Estimated by a model fitted to DFT

surrogate DFT-HSE06 predicts that a complex of a Mn-on-Si substitution and a H interstitial in 4H-SiC has a pair binding energy for neutral pair from neutral constituents (isolated defects minus complex) of 2.57 eV.
ML-predicted DFT-HSE06 gives a complex of a Mo-on-Ga substitution and a Ga vacancy in zinc-blende GaAs (remark: shallow levels aren't counted) a (+/0) thermodynamic transition level above the valence band edge of 0.01 eV.
ML-predicted DFT-HSE06 predicts that Se on O's site next to interstitial H in rhombohedral LaAlO3 (R-3c) (remark: shallow levels aren't counted) has a (3+/+) thermodynamic transition level above the valence band edge of 1.2 eV.
ML-estimated DFT-r2SCAN gives diffusion of Si-site Ba via Si vacancies in fluorite-type NiSi2 a migration barrier of 2.28 eV.